SrNi2Sn2 (space group P6_3/mmc) by ML-r²SCAN, quasi-harmonic to first order → mean linear thermal expansion coefficient at 300 K from r2SCAN 14.4 ppm/°C
CsBaBi (space group Pmm2) by ML-r²SCAN, quasi-harmonic to first order → mean linear thermal expansion coefficient at 300 K from r2SCAN 21.3 ppm/°C